Surrogate-model predictions

Within ML-r2SCAN+rVV10, spinel MgSc2S4 (100) grown on tetragonal TlAlF4 (001) is found to have a work of separation W_sep of 0.25 J/m^2.
Pnma IrGe(001) on I4/m Ti5Te4(110) was studied in ML-r2SCAN+rVV10, where its work of separation W_sep equals 1.51 J/m^2.
Within ML-r2SCAN+rVV10, orthorhombic P (010) grown on tetragonal Ga2AsP (112) [zincblende (110)] is found to have a work of separation W_sep of 0.26 J/m^2.
Within ML-r2SCAN+rVV10, monoclinic PbTi3O7 (001) grown on rhombohedral RbLuS2 (0001) is found to have a work of separation W_sep of 0.53 J/m^2.
Within ML-r2SCAN+rVV10, cubic YZn (110) grown on rhombohedral Zr3O (0001) is found to have a work of separation W_sep of 2.88 J/m^2.
Within ML-r2SCAN+rVV10, tetragonal NbAs (103) grown on orthorhombic GeAsSe (001) (remark: this method failed a lab check: work of separation) is found to have a work of separation W_sep of 0.41 J/m^2.
Within ML-r2SCAN+rVV10, Fddd Ag2SO4(001) on Pnna BiTaO4(010) is found to have a work of separation W_sep of 0.38 J/m^2.
Within ML-r2SCAN+rVV10, Pb(001) on ZnGa2O4(001) (spinel structure) (remark: this method failed a lab check: a work of adhesion's change between two substrates) is found to have a work of separation W_sep of 0.73 J/m^2.
Within ML-r2SCAN+rVV10, L10 MnPt (001) grown on fcc Pt (100) is found to have a work of separation W_sep of 6.03 J/m^2.
F-43m AlAs(110) on Pm-3m SrTiO3(100) was studied in ML-r2SCAN+rVV10, where its work of separation W_sep equals 1.03 J/m^2.
Within ML-r2SCAN+rVV10, α-Al (100) grown on tetragonal TiSb2 (101) is found to have a work of separation W_sep of 1.54 J/m^2.
Within ML-r2SCAN+rVV10, the Ba (110)/C-terminated ζ-Fe2N-type W2C (110) interface (remark: this method has passed no lab check, and failed one on pairs that react) is found to have a work of separation W_sep of 2.22 J/m^2.
Within ML-r2SCAN+rVV10, α-Ti3SiC2 (0001) grown on trigonal SrGeTeO6 (11-20) (remark: this method failed a lab check: work of separation) is found to have a work of separation W_sep of 5.43 J/m^2.
B20 PdGa (110) grown on rock-salt SrPo (100) was studied in ML-r2SCAN+rVV10 (remark: this method failed a lab check: work of separation), where its work of separation W_sep equals 1.13 J/m^2.
Within ML-r2SCAN+rVV10, Pmn21 Cu2MgSiS4(010) on R-3m NiBr2(0001) is found to have a work of separation W_sep of 0.27 J/m^2.
rutile IrO2 (110) grown on α-Al (110) was studied in ML-r2SCAN+rVV10, where its work of separation W_sep equals 3.62 J/m^2.
Within ML-r2SCAN+rVV10, cubic Ba3SnO (100) grown on cubic TaIr3 (100) is found to have a work of separation W_sep of 2.79 J/m^2.
fcc Au (100) grown on hexagonal NiSb (0001) was studied in ML-r2SCAN+rVV10, where its work of separation W_sep equals 2.8 J/m^2.
Within ML-r2SCAN+rVV10, F-43m GaP(110) on Fm-3m NaBr(100) is found to have a work of separation W_sep of 0.21 J/m^2.
double perovskite Ca3WO6 (010) grown on cubic CoAl2O4 (110) was studied in ML-r2SCAN+rVV10, where its work of separation W_sep equals 2.8 J/m^2.
Within ML-r2SCAN+rVV10, Fm-3m Rh2P(110) on P6/mmm YSi2(11-20) is found to have a work of separation W_sep of 2.68 J/m^2.
tetragonal Hf3Ge (100) grown on rhombohedral NaLuS2 (10-14) was studied in ML-r2SCAN+rVV10 (remark: this method failed a lab check: work of separation), where its work of separation W_sep equals 1.54 J/m^2.
Within ML-r2SCAN+rVV10, orthorhombic PdS2 (001) grown on perovskite LaLuO3 (100) is found to have a work of separation W_sep of 0.59 J/m^2.
P63/mmc Zr(0001) on R-3m Bi2Te3(0001) was studied in ML-r2SCAN+rVV10 (remark: this method failed a lab check: work of separation), where its work of separation W_sep equals 1.95 J/m^2.
Within ML-r2SCAN+rVV10, rhombohedral Pt2Te3 (0001) grown on bcc Nb (111) is found to have a work of separation W_sep of 1.99 J/m^2.
Within ML-r2SCAN+rVV10, P63/mmc Mg(10-10) on I-42m V3S(110) is found to have a work of separation W_sep of 1.88 J/m^2.
orthorhombic IrSi (011) grown on hexagonal Ti3Se4 (11-20) was studied in ML-r2SCAN+rVV10, where its work of separation W_sep equals 1.01 J/m^2.
Within ML-r2SCAN+rVV10, β′-TaRu (101) grown on rhombohedral RbLuS2 (10-14) (remark: this method failed a lab check: work of separation) is found to have a work of separation W_sep of 1.43 J/m^2.
Within ML-r2SCAN+rVV10, bcc V (110) grown on monoclinic Ga4GeO8 (001) (remark: this method failed a lab check: work of separation) is found to have a work of separation W_sep of 3.99 J/m^2.
Within ML-r2SCAN+rVV10, orthorhombic Nb2B3 (111) grown on tetragonal CrO2 (100) is found to have a work of separation W_sep of 2.51 J/m^2.
cubic LaNi2 (110) grown on SnSe (100) (Pnma) was studied in ML-r2SCAN+rVV10 (remark: this method failed a lab check: work of separation), where its work of separation W_sep equals 1.61 J/m^2.
monoclinic CuAl (001) grown on hexagonal Sc5Si3 (10-10) was studied in ML-r2SCAN+rVV10, where its work of separation W_sep equals 3.13 J/m^2.